Estimated by a model fitted to DFT

Crystal  Symmetry  Case  Theory  Remark  0/-1 ionization level above the VBM [eV]
wurtzite AlN  P63mc  Sn substituting for Al paired with a Ti atom occupying an Al site  estimated HSE06  shallow levels aren't counted  4.3